At the ML-r2SCAN+rVV10 level, GaMo3Si2ON8H3 (Cm) shows a G-modulus of 73 GPa.